Estimates, from a fitted model

# ML-estimated highest phonon frequency [cm⁻¹]; ML-estimated Debye temperature θ_D [K]
Pb0.71Sn0.29Se | 47, 178
Tb2TaC3 | 770, 431
SbS2 | 430, 218
Ba0.02Ca0.98O | 350, 622
NaCdCO3F | 1500, 344
La2Zn4O7 | 640, 393
Cmmm LiCaBi4O8 | 670, 249
BiF0.19Br0.81 | 200, 111
Sr3O4 | 560, 379
K0.98Ca0.02FeMn0.02Cd0.01S1.98 | 410, 237
Mg2P2Se4O17 | 1100, 390
LaHoTe3 | 170, 191
Ca5Cd2Tm4O2 | 290, 251
Cmce BBr3F6 | 1100, 155
Sr2CaWS6 | 460, 259
Ba6In2Cu3Mo3O21 | 810, 359
PbCoF4 | 470, 290
Ni0.481Lu2.314In0.2O4 | 690, 390
ZnCu2O4 | 650, 413
KAgN2 | 1500, 225
AlZn2O3F | 810, 500
Lu2InCoO6 | 680, 404
Pt0.1Ni2.9O4 | 630, 518
Pnma ScBF4 | 1100, 362
Sr0.4Ba1.6ScFeO5 | 720, 429
La3Ti2As4P3O26 | 1100, 422
P212121 GeCl2 | 320, 175
V4Mn8Ga | 350, 457
Li2NiTe2O8 | 800, 489
SrLaAsO | 400, 283
P42/mnm Sr11C2N10 | 1700, 278
KBaLa3MnO8 | 680, 354